Task: estimate the ML-r²SCAN result for SrInAlGe₂ in P3m1.
Answer: enthalpy of formation -0.41 eV/atom